Neural-network predictions (not calculations)

Task: estimate the ML-r²SCAN+rVV10 result for CsBeVS3 (C2221).
Answer: bulk modulus 35 GPa

Task: estimate the ML-DFT-r2SCAN result for the (110) surface of LiAg3Cu4Hf8Te16 (I-4).
Answer: surface energy 0.4 J/m²